Estimated by a model fitted to DFT

With ML-estimated HSE06, we obtain for the Zn monovacancy and the P_Zn substitutional defect side by side in wurtzite ZnO a E_B (neutral) of 4.86 eV.
Calculations on the 1NN complex of a single Cl atom replacing O with In at a site normally held by Al in α-Al2O3 [R-3c] with ML-estimated HSE06 (remark: shallow levels aren't counted) yield a +1/-1 level, VBM-referenced of 6.93 eV.
Calculations on the 1NN complex of one Si atom in place of a host Sb atom with one F atom in place of a host Sb atom in zinc-blende GaSb with estimated HSE06 (remark: shallow levels aren't counted) yield a (+1/-1) level measured from the valence band maximum of 0.45 eV.
With surrogate r2SCAN, we obtain for Bi_i^+5 in HfSiO4 (zircon-type) a rate-limiting migration barrier of 1.88 eV.
With estimated HSE06, we obtain for the Sc_Ge-Ti_Ge pair in quartz-type GeO2 a reaction energy gain for Sc_Ge(-1) + Ti_Ge(0) → Sc_Ge–Ti_Ge(-1) of 0.09 eV.
Calculations on lithium in place of one zirconium atom beside gallium substituting for zirconium in monoclinic ZrO2 [P21/c] with estimated HSE06 yield a pair binding energy (Ga_Zr(-1) + Li_Zr(-1) → Ga_Zr–Li_Zr(-2)) of 0.67 eV.
Calculations on Pd on the Si site paired with a Si vacancy in TiSi2 (C54) with ML-r2SCAN yield a hopping barrier for long-range diffusion of 1.28 eV.
With estimated HSE06, we obtain for Sc on Ga's site next to interstitial Li in beta-Ga2O3 [C2/m] a binding energy (positive if they attract) (Fermi level at the host's own trapped hole's level) of 0.06 eV.
Calculations on a cobalt interstitial paired with interstitial hydrogen in silicon with ML-estimated HSE06 yield an energy lowering upon pairing, Co_i(+1) + H_i(-1) → Co_i–H_i(0) of 1.27 eV.
With ML-predicted HSE06, we obtain for Be on Ti's site next to interstitial Cr in rutile TiO2 (remark: shallow levels aren't counted) a position of the +2/+1 level above the VBM of 0.59 eV.
Calculations on As on Zr's site next to Re on Si's site in zircon-type ZrSiO4 with ML-predicted HSE06 (remark: shallow levels aren't counted) yield a position of the 0/-1 level above the VBM of 4.59 eV.
With ML-predicted r2SCAN, we obtain for Sb interstitial, q = +1 in AlN [P63mc] (wurtzite) a diffusion barrier of 1.54 eV.
Calculations on Nb on Hf's site next to interstitial Ni in monoclinic HfO2 with surrogate HSE06 (remark: shallow levels aren't counted) yield a E_C − ε(-2/-3) of 0.06 eV.
Calculations on Sr on the Si sublattice in the first coordination shell of As at a site normally held by Si in zinc-blende SiGe (an ordered alloy) with ML-predicted HSE06 (remark: shallow levels aren't counted) yield a transition level above valence band (0/-1) of 0.5 eV.
Calculations on N_i in bcc Nb with ML-r2SCAN yield a kinetic barrier to long-range diffusion of 1.41 eV.
Calculations on Se migration by the vacancy mechanism in Ge [Fd-3m] (diamond-cubic, on Ge's site, paired with a vacancy of Ge, charge +1) with ML-HSE06 yield an activation energy for migration of 1.56 eV.
With ML-HSE06, we obtain for Zn on Si's site next to a vacancy of C in 4H-SiC a neutral binding energy of 5.26 eV.
With surrogate HSE06, we obtain for a single N vacancy paired with a vacancy left by a missing N atom at nearest-neighbour distance in sinoite (Si2N2O) an energy lowering upon pairing, v_N(-1) + v_N(-1) → v_N–v_N(-2) of 0.39 eV.
Calculations on an O atom occupying an In site paired with interstitial O in bixbyite In2O3 with ML-HSE06 (remark: shallow levels aren't counted) yield a location of ε(+2/+1) above the valence band edge of 0.79 eV.
Calculations on Cd on Si's site next to Sc on Si's site in α-quartz SiO2 with surrogate HSE06 yield an energy released by the reaction Cd_Si(0) + Sc_Si(0) → Cd_Si–Sc_Si(0) of 1.54 eV.
Calculations on the Sn_In-Y_In complex in zinc-blende InP with ML-HSE06 yield a binding energy of the pair in charge state +1 of 0 eV.
With surrogate HSE06, we obtain for F on As's site next to Mg on In's site in CuAu-I ordered InGaAs2 [P-4m2] (an ordered alloy) a neutral complex dissociation energy of 1.56 eV.
With estimated HSE06, we obtain for the first-neighbour pair formed by the Y_Mg substitutional defect and substitutional N on the O site in rock-salt MgO a binding energy for E_F pinned at mid-gap of 0.8 eV.
With surrogate HSE06, we obtain for Re substituting for Ca next to Ga at a site normally held by Ca in fluorite CaF2 a fixed-charge binding energy for Ga_Ca(-1) + Re_Ca(-2) → Ga_Ca–Re_Ca(-3) of 0.48 eV.
With ML-HSE06, we obtain for P on the Ga sublattice in the first coordination shell of Sc on the Ga sublattice in α-GaN a binding energy for P_Ga(+2) + Sc_Ga(0) → P_Ga–Sc_Ga(+2) of 0.19 eV.
Calculations on interstitial hafnium diffusion in Y2O3 [Ia-3] (bixbyite, charge +4) with ML-HSE06 yield a migration barrier of 2.06 eV.
With estimated HSE06, we obtain for the 1NN complex of substitutional Ta on the Zr site with the In_Hf substitutional defect in HfZrO4 [Pc] (an ordered alloy) an energy gain upon In_Hf(-1) + Ta_Zr(-1) → In_Hf–Ta_Zr(-2) of -0.04 eV.
With estimated HSE06, we obtain for the Al_B-Fe_i pair in h-BN a complex binding energy with E_F at the valence band's top of 0.64 eV.